{"formula": "hexagonal MnN7Nb4Sc8Sr2", "sg": "P63mc, #186", "case": "(10-12)-oriented surface", "xc": "ML-RPBE", "E_ads(C) from RPBE [eV]": 1.3}